Estimated by a model fitted to DFT

Within ML-HSE06 hybrid DFT, a complex of a vanadium interstitial defect and Zn incorporated on the Ga sublattice in ZB GaAs is found to have a binding energy (positive if they attract) (Zn_Ga(-1) + vanadium_i(+2) → Zn_Ga–vanadium_i(+1)) of 0.82 eV.
Within ML-HSE06, Cd at a site normally held by Zr immediately neighbouring one Mo atom in place of a host Zr atom in monoclinic ZrO2 is found to have a binding energy (positive if they attract) (Cd_Zr(0) + Mo_Zr(+2) → Cd_Zr–Mo_Zr(+2)) of 0.32 eV.
Within ML-HSE06, interstitial Be next to a Cr_i interstitial in sinoite (Si2N2O) is found to have an energy released by the reaction Be_i(0) + Cr_i(-1) → Be_i–Cr_i(-1) of 1.3 eV.
Within ML-predicted HSE06, the Pd_Si-Na_i pair in silicon is found to have a binding energy (positive if they attract) (Pd_Si(-1) + Na_i(+1) + e⁻ → Pd_Si–Na_i(-1)) of 0.78 eV.
Within surrogate HSE06, a single F atom replacing N next to the Be interstitial in wurtzite GaN is found to have a binding energy associated with F_N(0) + Be_i(+2) + 2 e⁻ → F_N–Be_i(0) of 1.22 eV.
Within ML-HSE06, a complex of Si at a site normally held by Zn and one Hf atom in place of a host Zn atom at nearest-neighbour separation in wurtzite ZnO (space group P63mc) is found to have a binding energy (positive if they attract) (between neutral defects) of -1.28 eV.
The Cl_O substitutional defect in the first coordination shell of Li on the Ga sublattice in β-Ga2O3 (space group C2/m) was studied in ML-predicted HSE06, where its binding energy (positive if they attract) (between neutral defects) equals 4.23 eV.
Sn substituting for Ge beside Be in place of one Ge atom in diamond-cubic Ge (space group Fd-3m) was studied in estimated HSE06, where its binding energy (positive if they attract) (Fermi level at the conduction band's bottom) equals 0.01 eV.
Within ML-estimated HSE06, the first-neighbour pair formed by a single Ni interstitial and Sr on the Zn sublattice in zinc-blende ZnTe is found to have a pair binding energy at total charge +2 of 0.14 eV.
Within estimated HSE06, a F atom occupying a C site paired with a Ni atom at an interstitial site in 4H-SiC (space group P63mc) is found to have a binding energy associated with F_C(+1) + Ni_i(0) → F_C–Ni_i(+1) of 1.21 eV.
Within surrogate HSE06, the nearest-neighbour configuration of F occupying one O site and Ca on the Hf sublattice in Hf0.5Zr0.5O2 in hafnia's polar orthorhombic form, with Hf and Zr in alternate (001) planes is found to have a neutral complex dissociation energy of 4.53 eV.
The Ag_B-N_B complex in hexagonal BN was studied in ML-predicted HSE06, where its binding energy of the pair in charge state 0 equals 2.78 eV.
Within surrogate HSE06, substitutional zinc on the titanium sublattice next to a vacant oxygen site in tetragonal SrTiO3 is found to have a charge-conserving binding energy for Zn_Ti(0) + v_O(+2) → Zn_Ti–v_O(+2) of 0.49 eV.
Within ML-HSE06, Si on O's site next to Ta on Al's site in α-Al2O3 (space group R-3c) is found to have a binding energy (positive if they attract) (Si_O(-2) + Ta_Al(-2) → Si_O–Ta_Al(-4)) of 0.57 eV.
A nearest-neighbor pair of a missing Ca atom and a P_Ca substitution in fluorite CaF2 was studied in ML-HSE06, where its binding energy (Fermi level at mid-gap) equals 1.13 eV.
Within ML-HSE06, the I_Te-N_i complex in zinc-blende CdTe is found to have a charge-conserving binding energy for I_Te(+1) + N_i(0) → I_Te–N_i(+1) of 0.23 eV.
Within surrogate HSE06, the Si_N-Zn_Si pair in β-Si3N4 is found to have a pair binding energy at total charge -3 of -0.72 eV.
The first-neighbour pair formed by an extra Na atom between lattice sites and the Ge_Be substitutional defect in wurtzite BeO was studied in ML-predicted HSE06, where its binding energy of the neutral pair equals 1.71 eV.
Within surrogate HSE06, the first-neighbour pair formed by a single Na interstitial and the Si vacancy in zinc-blende SiGe (an ordered alloy) is found to have a binding energy (positive if they attract) (Fermi level at the conduction band's bottom) of 1.58 eV.
Within ML-HSE06, Ca on La's site next to interstitial H in hexagonal La2O3 is found to have an energy lowering upon pairing, Ca_La(0) + H_i(+1) → Ca_La–H_i(+1) of 0.38 eV.
Li occupying one La site and W at a site normally held by Al side by side in rhombohedral LaAlO3 (space group R-3c) was studied in ML-HSE06, where its pair binding energy at total charge +3 equals 0.51 eV.
The Mo_Hf-V_O complex in HfO2 (space group Pca21) was studied in ML-predicted HSE06, where its energy lowering upon pairing, Mo_Hf(+2) + v_O(+2) → Mo_Hf–v_O(+4) equals -0.33 eV.
Within ML-estimated HSE06, Ge on the In site paired with a Hf_Ga substitution in crystalline InGaZnO4, with Ga and Zn ordered in rows is found to have a binding energy with pair and constituents neutral of -0.17 eV.
Within ML-estimated HSE06, an extra Cr atom between lattice sites with a single Y atom replacing Mg as its nearest neighbour in rock-salt MgO is found to have a binding energy when E_F lies at the valence band's top of -1.43 eV.
Within ML-HSE06, the As_C-Ni_i complex in cubic diamond (C) is found to have an energy released by the reaction As_C(+1) + Ni_i(+1) → As_C–Ni_i(+2) of -1.26 eV.
The nearest-neighbour pair of the C-on-O substitution and Hf on the Y sublattice in cubic Y2O3 was studied in surrogate HSE06, where its binding energy with the Fermi level at mid-gap equals 0.23 eV.
Within estimated HSE06, Na at an interstitial site directly beside one Y atom in place of a host Si atom in low quartz (SiO2) is found to have a binding energy of the pair in charge state +1 of 0.7 eV.
Within ML-estimated HSE06, a complex of Cd substituting for Al and the Si_Al substitutional defect at nearest-neighbour separation in wurtzite AlN is found to have an energy lowering upon pairing, Cd_Al(-1) + Si_Al(+1) → Cd_Al–Si_Al(0) of 0.68 eV.
F replacing a S atom paired with La at a Mo site in 2H-MoS2 (space group P63/mmc) was studied in ML-predicted HSE06, where its binding energy (positive if they attract) (Fermi level at the conduction band's bottom) equals 1.06 eV.
Within ML-HSE06, the nearest-neighbour configuration of Y at a site normally held by Zn and the La_Zn substitutional defect in sphalerite (ZnS) is found to have a binding energy (positive if they attract) (between neutral defects) of 0.76 eV.
Within ML-predicted HSE06, the Si_As-Fe_i complex in cubic BAs (space group F-43m) is found to have a binding energy for E_F pinned at mid-gap of 0.83 eV.
A Mg_In substitution next to a Cr_i interstitial in bixbyite In2O3 was studied in surrogate HSE06, where its neutral binding energy equals 2.73 eV.